Machine-learning estimates, not calculations

| Crystal | Symmetry | System | Theory | Remark | Result |
|---|---|---|---|---|---|
| monoclinic HfO2 | - | nearest-neighbour pair of Se on the O sublattice and one F atom in an interstitial position | ML-predicted HSE06 | shallow levels aren't counted | charge transition level (+1/-1) below the conduction band minimum 3.21 eV |
| α-GaN | - | nearest-neighbour configuration of a vacant N site and the Y-on-Ga substitution | ML-predicted HSE06 | shallow levels aren't counted | 0/-1 level below the conduction band minimum 0.1 eV |
| diamond | - | Zn_C substitutional defect with one Mg atom in place of a host C atom as its nearest neighbour | ML-HSE06 | shallow levels aren't counted | charge transition level (+1/0) below the conduction band minimum 4.43 eV |
| BN | F-43m | one Al atom in place of a host B atom directly beside a single Ba atom replacing B | estimated HSE06 | shallow levels aren't counted | E_C − ε(+1/0) 4.3 eV |
| 4H-SiC | - | Al on C's site next to Zn on Si's site | estimated HSE06 | shallow levels aren't counted | energy of the +2/+1 transition below the conduction band bottom 2.93 eV |
| wurtzite BeO | - | complex of Ga on the Be sublattice and the In_Be substitutional defect at nearest-neighbour separation | ML-estimated HSE06 | shallow levels aren't counted | E_C − ε(0/-2) 1.81 eV |
| β-Ga2O3 | C2/m | Fe_i defect and C at a site normally held by O on neighbouring sites | ML-predicted HSE06 | shallow levels aren't counted | depth of the +5/+4 level below the CBM 2.62 eV |
| sapphire (Al2O3) | - | vacancy on the Al sublattice with substitutional C on the O site as its nearest neighbour | estimated HSE06 | shallow levels aren't counted | distance of the +3/+1 level below the conduction band 5.79 eV |
| Si-I | - | nearest-neighbor pair of a Fe_i interstitial and substitutional Se on the Si sublattice | ML-HSE06 | shallow levels aren't counted | ε(+2/+1) measured down from the conduction band edge 0.67 eV |
| alpha-quartz GeO2 | P3121 | Nb on Ge's site next to W on Ge's site | estimated HSE06 | shallow levels aren't counted | depth of the +1/0 level below the CBM 1.04 eV |
| zinc-blende ZnS | F-43m | carbon at a zinc site paired with a vacancy on the sulfur site | ML-predicted HSE06 | shallow levels aren't counted | transition level below conduction band (+4/+2) 2.79 eV |